Neural-network predictions for possibly hypothetical materials (not first-principles results).

When Gd3MnGaS7 (P63) (at 300 K) is calculated with ML-DFT-r2SCAN, the lattice thermal conductivity in 100 nm grains is 1.19 W/(m K).
When ordered In1.5Ga1.5Po3P (Pmn21) (temp. 300 K) is calculated with ML-r²SCAN+rVV10, the lattice thermal conductivity in 100 nm grains is 1.24 W/(m K).
When Ca3Rh2O9 (R-3c) (temp. 300 K) is calculated with ML-DFT-r2SCAN, the lattice thermal conductivity in 100 nm grains is 2.33 W/(m K).
We ran ML-DFT-r2SCAN on La2SmScO6 (P21/c) (temp. 300 K) and found that its lattice thermal conductivity in 100 nm grains is 1.76 W/(m K).
We ran ML-DFT-r2SCAN on Sr2CrF8 (Immm) (temp. 300 K) and found that its lattice thermal conductivity in 100 nm grains is 1.43 W/(m K).
When Tl2GaBSe4 (Cm) (temp. 300 K) is calculated with ML-r²SCAN+rVV10, the lattice thermal conductivity in 100 nm grains is 0.44 W/(m K).
We ran ML-DFT-r2SCAN on Ba3Te2O9 (R-3c) (at 300 K) and found that its lattice thermal conductivity in 100 nm grains is 1.05 W/(m K).
When actinium oxide (Ac2O3) (P-3m1) (temp. 300 K) is calculated with ML-DFT-r2SCAN, the lattice thermal conductivity in 100 nm grains is 3.09 W/(m K).
We ran ML-r²SCAN+U on rubidium cadmium chloride (RbCdCl3) (P63/mmc) (temp. 300 K) and found that its lattice thermal conductivity in 100 nm grains is 0.59 W/(m K).
We ran ML-r²SCAN+rVV10 on BaLa2S4 (Cmcm) (temp. 300 K) and found that its lattice thermal conductivity in 100 nm grains is 1.72 W/(m K).
We ran ML-r²SCAN+rVV10 on Ge3P4 (I-43d) (temp. 300 K) and found that its lattice thermal conductivity in 100 nm grains is 11.3 W/(m K).
When Ca3Se4I2 (C2/c) (temp. 300 K) is calculated with ML-r²SCAN+rVV10, the lattice thermal conductivity in 100 nm grains is 0.78 W/(m K).
When RbCrBr3 (P-1) (temp. 300 K) is calculated with ML-r²SCAN+U+rVV10, the lattice thermal conductivity in 100 nm grains is 0.424 W/(m K).
When La3Fe3Al2SnO14 (P321) (temp. 300 K) is calculated with ML-DFT-r2SCAN, the lattice thermal conductivity in 100 nm grains is 1.14 W/(m K).
We ran ML-r²SCAN+rVV10 on InGeSe3 (P-31m) (at 300 K) and found that its lattice thermal conductivity in 100 nm grains is 2.13 W/(m K).
We ran ML-DFT-r2SCAN on La3AgGeS7 (P63) (temp. 300 K) and found that its lattice thermal conductivity in 100 nm grains is 1.41 W/(m K).
When ordered MgTe0.75Se0.25 (R3m) (temp. 300 K) is calculated with ML-r²SCAN+rVV10, the lattice thermal conductivity in 100 nm grains is 4.8 W/(m K).
When lutetium oxysulfide (Lu2O2S) (P-3m1) (temp. 300 K) is calculated with ML-DFT-r2SCAN, the lattice thermal conductivity in 100 nm grains is 8.4 W/(m K).
We ran ML-r²SCAN+rVV10 on Rb2WBr6 (C2/m) (temp. 300 K) and found that its lattice thermal conductivity in 100 nm grains is 0.385 W/(m K).
When LaAl5O9 (P21/c) (temp. 300 K) is calculated with ML-DFT-r2SCAN, the lattice thermal conductivity in 100 nm grains is 3.54 W/(m K).
When Ra2CaAl2As4 (C2/m) (temp. 300 K) is calculated with ML-r²SCAN+rVV10, the lattice thermal conductivity in 100 nm grains is 1.72 W/(m K).
We ran ML-r²SCAN+rVV10 on Ga8BiAs7 (F-43m) (at 300 K) and found that its lattice thermal conductivity in 100 nm grains is 8.1 W/(m K).
We ran ML-r²SCAN+rVV10 on CuGeIrS4 (Imma) (at 300 K) and found that its lattice thermal conductivity in 100 nm grains is 5.3 W/(m K).
We ran ML-DFT-r2SCAN on SrPt2S3 (P41212) (temp. 300 K) and found that its lattice thermal conductivity in 100 nm grains is 1.16 W/(m K).